film of β-Ta2N(0001) on tetragonal K2PdCl4(001) by ML-r²SCAN+rVV10 with HSE06 band edges (remark: this method failed a lab check) => barrier height Φ_Bn 0.79 eV
Ca5Si2N6 in C2/c by ML-r2SCAN => optical dielectric constant 4.78
CsAlSi3O8 in Ibam by ML-HSE06 => predicted band-gap energy 6.82 eV
FCuSe2 in Pnma by ML-r²SCAN+rVV10 => B_0 41.1 GPa